Predictions of a model fitted to DFT.

ML-DFT-r2SCAN run on Ti2V2O9 [P1] finished: ε∞ = 5.74
ML-DFT-r2SCAN run on Mg2ZnSiSe2S2 [C2] finished: ε∞ = 5.29
ML-DFT-HSE06 run on iron microcline (KFeSi3O8) finished: ε∞ = 2.49
ML-DFT-r2SCAN run on KMg6LaTe8 [R3] finished: high-frequency dielectric constant ε∞ (r2SCAN) = 5.24
ML-r2SCAN+U and HSE06 run on CaCo2(PO4)2 [R-3] finished: ε∞ = 3.05
ML-PBE0 run on K3TaO4 [P6_3mc] finished: ε∞ = 2.34
ML-HSE06, on the structure from r2SCAN+U run on Na3Mn3Nb3Co4O18 [P-1] finished: ε∞ = 4.33
ML-DFT-HSE06 run on LaAgO3 [Pbcm] finished: ε∞ = 5.27
ML-DFT-HSE06 run on Ac3Ta3CO14 [Fdd2] finished: ε∞ = 3.86
ML-DFT-r2SCAN run on Sr3Sc2As6O21 [P4/mmm] finished: ε∞ = 3.63
ML-r2SCANh run on CoGaV3Se8 [R3m] finished: ε∞ = 11.8
ML-DFT-HSE06 run on SbO(BrO3) [Pcca] finished: ε∞ = 3.69
ML-r2SCAN and r2SCAN+rVV10 run on ZnAl2Te4 [Fd-3m] finished: ε∞ = 9.7
ML-r2SCANh run on Ac6Er3Al3Cd3As2Se18 [R3m] finished: ε∞ = 6.58
ML-DFT-HSE06 run on Sm2GeO4(CO3) [P-1] finished: ε∞ = 3.35
ML-DFT-HSE06 run on TiAsO4 [I4_1/a] finished: ε∞ = 4.70
ML-DFT-r2SCAN run on Ca6Zn3Cd5In4S20 [Cc] finished: ε∞ = 4.96
ML-DFT-HSE06 run on Au2HfS3 [P3m1] finished: ε∞ = 7.91
ML-r2SCAN and r2SCAN+rVV10 run on Sr2HfS4 [Pbam] finished: ε∞ = 5.54
ML-DFT-r2SCAN run on SrRh2O4 [P2/c] finished: ε∞ = 6.36
ML-DFT-HSE06 run on CsAsO2 [Pbcm] finished: ε∞ = 2.88
ML-DFT-HSE06 run on Ni3O4 [Cmmm] finished: ε∞ = 6.05
ML-DFT-r2SCAN run on Zn4PtZr3O12 [P-1] finished: ε∞ = 5.12
ML-DFT-r2SCAN run on Cu2InAlSe4 [I-4] finished: high-frequency dielectric constant ε∞ (r2SCAN) = 8.5
ML-r2SCANh run on SrRuO3 [P6_3mc] finished: ε∞ = 6.43
ML-DFT-HSE06 run on Zn5SeS4 [I-4] finished: ε∞ = 5.36
ML-DFT-r2SCAN run on K2LiGaSb2 [Ibam] finished: high-frequency dielectric constant ε∞ (r2SCAN) = 7.82
ML-DFT-HSE06 run on Sr2ErRuO6 [P21/c] finished: ε∞ = 4.81
ML-DFT-HSE06 run on Cs4MoF7 [C2/m] finished: ε∞ = 2.26
ML-DFT-HSE06 run on Fe2W2O9 [R-3c] finished: ε∞ = 5.37
ML-HSE06, on the structure from r2SCAN+rVV10 run on cubic BSb finished: high-frequency dielectric constant (HSE06) = 10.5
ML-DFT-HSE06 run on SnLaNiBiO6 [P21/m] finished: ε∞ = 4.96